A fitted model's guesses for real and hypothetical materials (not first-principles results):

crystal; symmetry; functional; remark; estimated band-gap deformation potential dE_g/d ln V [eV]
GdSn3P4O12; P1; ML-r2SCAN+U; -; 0.16
Ca7Nb3Bi2Ru3O22; P-1; ML-r²SCAN; -; 0.84
CdAl2Se3S; P1; ML-r²SCAN; -; -3.51
Ca5In2P6; Pbam; ML-r²SCAN; -; 0.21
SiAlTe3; P2_1/c; ML-r2SCAN+rVV10; -; 2.58
SrBi5O9; P1; ML-r2SCAN+rVV10; -; 1.58
SrCdVF6; P1; ML-r2SCAN+U; -; -1.10
potassium oxopentachloromolybdate(V); Pnma; ML-r2SCAN+U+rVV10; -; 0.76
CuO5B2H5I; P422; ML-r2SCAN+rVV10; -; 0.13
Li3AsO4; P42/mnm; ML-r²SCAN; -; -3.09
NiAs2Cl8; C2/m; ML-r2SCAN+rVV10; -; 0.73
CsBaCe2(SiO3)4F; P6_3/mmc; ML-r2SCAN+U; -; 0.92
KHfO(PO4); C2/c; ML-r²SCAN; -; -1.91
Cr3Co2Sn2F21; Cmmm; ML-r2SCAN+U; -; -0.49
C2H6ClCuS; P21/c; ML-r2SCAN+rVV10; -; -1.17
SrCa2Sn3S6; C2/m; ML-r2SCAN+rVV10; -; 2.70
Y3BiTi4O14; C2/c; ML-r²SCAN; -; -0.85
C12H10Br2Sc2O4Pd; P-1; ML-r2SCAN+rVV10; -; 0.64
Nd2Ge3O9; P-1; ML-r2SCAN+U; 4f levels left out; -4.42
Na3Fe(TiO3)3; Ama2; ML-r²SCAN; -; 0.42
K3Tb2P3H9S14F5; P-1; ML-r²SCAN; 4f levels left out; 0.85
SrZnVF6; P312; ML-r2SCAN+U; -; -0.95
Mg2Cd4P3S6O12; P-31m; ML-r2SCAN+rVV10; -; -0.86
AgGaGeSe4; I-4; ML-r2SCAN+rVV10; -; -1.30
EuCoO3; P-1; ML-r²SCAN; -; 0.44
CsYSn4S10; Cm; ML-r2SCAN+rVV10; -; -0.15
copper pyrophosphate; C2/m; ML-r2SCAN+U; -; 2.94
Gd2Fe4W3O18; R3m; ML-r²SCAN; -; -0.45
WMo3Se4O4; P-6m2; ML-r2SCAN+rVV10; -; 0.06
Cs4KNaGa2F12; R-3m; ML-r²SCAN; -; -5.66
potassium sulfate; C2/c; ML-r2SCAN+rVV10; -; -5.55